Learned estimates of DFT results for materials that may not exist (not calculations)

compound	space group	case	method	result
Pna21 CdP2(010) on Ia-3 Lu2O3(110)	-	-	ML-r2SCAN+rVV10 with HSE06 band edges	valence band lineup (film measured from the substrate) 2.55 eV
GaBe4Cd11PTe15	Cm, #8	(1 1 -1) facet	ML-DFT (r2SCAN)	E_surf 0.29 J/m²
HfZr7O16	I-4m2	-	ML-DFT (r2SCAN)	ε(0) 61.8
Sm2MgSiGe	P4/mbm	Mg and Si on each other's sites, charge: 0	ML-DFT (r2SCAN)	ΔE for site exchange of a nearby atom pair 1.99 eV